Surrogate-model predictions

According to ML-HSE06, Sr on Zr's site next to W on Zr's site in monoclinic ZrO2 (P21/c) has a binding energy (positive if they attract) (Sr_Zr(-2) + W_Zr(+2) → Sr_Zr–W_Zr(0)) of 1.13 eV.
According to ML-HSE06, As on Si's site next to Hf on Si's site in α-quartz SiO2 (P3221) has a binding energy (positive if they attract) (Fermi level at mid-gap) of 0.26 eV.
According to estimated HSE06, Sr(Hf)-C(O) in HfZrO4 (Pc, #7) (an ordered alloy) has a binding energy (positive if they attract) (C_O(+2) + Sr_Hf(-2) → C_O–Sr_Hf(0)) of 1.34 eV.
According to ML-estimated HSE06, interstitial Co next to interstitial K in diamond-cubic Ge (Fd-3m) has a binding energy (positive if they attract) (Co_i(+1) + K_i(+1) → Co_i–K_i(+2)) of -0.17 eV.